| Compound | Symmetry | Method | Remark | Highest zone-center phonon frequency [cm⁻¹] |
|---|---|---|---|---|
| Ag2CdZrTe3O | Cm | ML-r2SCAN+rVV10 | without LO-TO splitting | 538 |
| LuSe | Fm-3m | ML-r2SCAN meta-GGA | without LO-TO splitting | 179 |
| Sr8Cr7O28(SO4) | P21/c | ML-r2SCAN meta-GGA | without LO-TO splitting | 1099 |
| Cs2PbCd2Te4 | C2/m | ML-r2SCAN meta-GGA | without LO-TO splitting | 157 |
| CoFe2Te3 | Imm2 | ML-r2SCAN+D4 | without LO-TO splitting | 234 |
| Rb2Co(H2P2Cl7)2·2H2O | P-1 | ML-r2SCAN+U | without LO-TO splitting | 2849 |
| Mg2Cr | I4/mmm | ML-r2SCAN meta-GGA | without LO-TO splitting | 320 |
| CrSb3As3S2 | Fm-3m | ML-r2SCAN+rVV10 | without LO-TO splitting | 271 |
| GdSn22PaO48 | Cmm2 | ML-r2SCAN meta-GGA | without LO-TO splitting | 779 |
| AgBa3TaSe6 | Cmcm | ML-r2SCAN+rVV10 | without LO-TO splitting | 239 |
| Tl2Pu4O11 | C2/c | ML-r2SCAN meta-GGA | without LO-TO splitting | 678 |
| ordered Ba1.5Sr1.5Ta4In2O16 | I222 | ML-r2SCAN meta-GGA | without LO-TO splitting | 872 |
| AsScO3 | Pnma | ML-r2SCAN+U | without LO-TO splitting | 714 |
| Mg3Be24Hg2As2P20 | I222 | ML-r2SCAN meta-GGA | without LO-TO splitting | 628 |
| ordered Hf1.5Zr2.5Si2S2O3 | I4mm | ML-r2SCAN meta-GGA | without LO-TO splitting | 593 |
| ZnTiO3 | R3c | ML-r2SCANh | without LO-TO splitting | 798 |
| Mg3HfTi2N6 | C2/m | ML-HSE06 hybrid DFT | without LO-TO splitting | 712 |
| PrNdW2N6 | R3 | ML-r2SCAN meta-GGA | without LO-TO splitting | 940 |
| P2S3O12 | P21/c | ML-r2SCAN+rVV10 | without LO-TO splitting | 1489 |
| Pt3CoO8 | R-3m | ML-r2SCAN+rVV10 | without LO-TO splitting | 600 |
| Sc2IrO5 | R-3m | ML-r2SCAN meta-GGA | without LO-TO splitting | 698 |
| BaVAsO6 | P312 | ML-r2SCAN meta-GGA | without LO-TO splitting | 735 |
| Mn5V3Fe5As2O25 | Aea2 | ML-r2SCAN meta-GGA | without LO-TO splitting | 883 |
| Ga2InV3O12 | C2/m | ML-r2SCAN+U | without LO-TO splitting | 978 |